Rough figures, taken from calculations and perturbed at random

At the approximate HSE06 level, an Al-for-Si substitution complexed with an Al-for-Si substitution (AlSi–AlSi) in tetragonal HfSiO4 (I41/amd) (remark: the host may rearrange around Al_Si–Al_Si(+1)) shows a binding energy Eb ((Al_{Si}-Al_{Si})[+] formed from Al_{Si}[0] + Al_{Si}[+], isolated defects minus complex) of 0.98 eV.
At the approximate HSE06 level, a F-for-O substitution complexed with a Mg-for-Al substitution (FO–MgAl) in corundum (Al2O3) shows a binding energy Eb (Fermi energy at the conduction band edge, isolated defects minus complex) of -0.17 eV.
At the approximate HSE06 level, a Ca-for-Al substitution complexed with a Ca-for-Al substitution (CaAl–CaAl) in 2H-AlN shows a binding energy Eb (neutral defects, isolated defects minus complex) of 0.46 eV.
At the approximate HSE06 level, a C-for-O substitution complexed with a Mg-for-In substitution (CO–MgIn) in cubic In2O3 (remark: C_O–Mg_In(+3) has rearranged away from the named sites; the host may rearrange around C_O(+4)) shows a binding energy Eb ((C_{O}-Mg_{In})[3+] formed from C_{O}[4+] + Mg_{In}[-], isolated defects minus complex) of 2.56 eV.
According to approximate HSE06, a Be-for-Ga substitution complexed with an In-for-Ga substitution (BeGa–InGa) in α-GaN has a binding energy Eb ((Be_{Ga}-In_{Ga})[0] formed from Be_{Ga}[0] + In_{Ga}[0], isolated defects minus complex) of 0.29 eV.
At the approximate HSE06 level, a Cl-for-O substitution complexed with F at an interstitial site (Cl_{O}–F_{i}) in monoclinic ZrO2 (remark: F_i(+1) can rearrange into a lower defect; F_i can rearrange into a lower defect) shows a binding energy Eb ((Cl_{O}-F_{i})[2+] formed from Cl_{O}[+] + F_{i}[+], isolated defects minus complex) of 1.62 eV.
According to approximate HSE06, an O-for-Se substitution complexed with a W vacancy defect (OSe–VW) in 2H-WSe2 (P63/mmc) has a binding energy Eb (neutral defects, isolated defects minus complex) of 0.59 eV.
At the approximate HSE06 level, Ga on Si's site next to P on C's site in 4H-SiC (P63mc) shows a binding energy Eb (neutral defects, isolated defects minus complex) of 3.15 eV.